Predictions of a model fitted to DFT for real and hypothetical materials

According to ML-r2SCAN+rVV10, La₃WN₄ (space group P2/c) has a K_0 of 156 GPa.

At the ML-DFT-r2SCAN level, LaZr₄Ge₃ (space group C2/c) shows a K_0 of 104 GPa.

At the ML-DFT-r2SCAN level, La₄N₂O₃ (space group Pnnm) shows a K_0 of 89 GPa.

At the ML-r2SCAN+rVV10 level, Ta₂Ti₂SeS₆ (space group P3) shows a K_0 of 54 GPa.